Machine-learning estimates, not calculations

Compound & Theory & Remark & Work of separation [J/m2] \\
\hline
film of B2 YAg (111) on hexagonal MoC (11-20) & ML-r2SCAN+rVV10 & - & 2.9 \\
film of cubic TiNiSn (100) on orthorhombic CaH$_{2}$ (001) & ML-r2SCAN+rVV10 & - & 1.68 \\
film of Cu (001) on NbB (111) & ML-r2SCAN+rVV10 & this method has passed no lab check, and failed one on pairs that react & 3.4 \\
Cmcm Zr3AlN(001) on Pna21 BiInO3(010) & ML-r2SCAN+rVV10 & this method failed a lab check: work of separation & 3.99 \\
film of cubic LaPb$_{3}$ (110) on monoclinic Nb$_{2}$Se$_{3}$ (10-1) & ML-r2SCAN+rVV10 & - & 1.02 \\
film of rock-salt HoS (100) on hexagonal Ti$_{2}$AlC (0001) & ML-r2SCAN+rVV10 & - & 2.31 \\
film of hexagonal Cr$_{2}$AlC (0001) on orthorhombic OsP$_{2}$ (001) & ML-r2SCAN+rVV10 & this method failed a lab check: work of separation & 4.75 \\
film of cubic V$_{3}$Ge (110) on cubic LaCd (111) & ML-r2SCAN+rVV10 & - & 2.91 \\
film of orthorhombic HfSi (001) on orthorhombic Sr$_{2}$Sn (100) & ML-r2SCAN+rVV10 & this method failed a lab check: work of separation & 1.19 \\
film of rutile IrO$_{2}$ (110) on fcc Rh (111) & ML-r2SCAN+rVV10 & - & 2.6 \\
film of tetragonal NbTe$_{4}$ (100) on hexagonal NbSi$_{2}$ (10-10) & ML-r2SCAN+rVV10 & - & 1.55 \\
film of cubic AcH$_{2}$ (111) on D03 Fe$_{3}$Al (111) & ML-r2SCAN+rVV10 & - & 2.53 \\